crystal  space group  system  functional  γ_surf [J m⁻²]
Ta5N6  P63/mcm  (0001) surface  ML-r²SCAN  2.35
Al3CoTi2(21-31) surface  No. 166  -  ML-r²SCAN  1.97
Ni5B3(10-1) surface  No. 15  -  ML-r²SCAN  2.29
Cu4Tl5S4(110) surface  No. 87  -  ML-r2SCAN+D4  0.28